Neural-network predictions for materials that may not exist:

[an ML model of a dielectric-dependent hybrid+SOC] junction between Pb0.5Sr0.5SnO3 and Pb0.5Ba0.5TiO3 grown on Ba0.5Ca0.5TiO3(001) (remark: this method failed a lab check): valence band lineup (first layer measured from the second layer) = -0.38 eV
[ML-r²SCAN+rVV10] Sb(0001) on a ThH2-type Pt2Si(112) substrate (remark: this method failed a lab check): separation work = 1.27 J m-2
[ML-r²SCAN+rVV10] Y2MnBBi in No. 26: elastic shear modulus = 48.1 GPa
[ML-r2SCAN] Na2Zn2SnO5 in Pc: predicted bandgap energy = 1.76 eV
[ML-r²SCAN+rVV10] tellurium zirconium silicon oxynitride glass (Te0.53Zr0.28Si0.19O1.263N0.491) (remark: a learned potential made the glass): mass density (ρ) = 5.04 g cm⁻³
[ML-r2SCAN] HfBa2Se4 in No. 138: ε_s = 28.1
[ML-r2SCAN] MnAgSe2 in No. 8, Mn and Ag on each other's sites, charge: 0: energy cost of swapping two nearby atoms = 0.33 eV
[ML-r2SCAN] amorphous SiO2/HfO2 stack with an oxide layer whose cations are 50% protactinium and 50% titanium (remark: a learned potential made the glass; this method failed a lab check; the HfO2 is largely crystalline): threshold-voltage change (ΔV_TH) = -0.150 V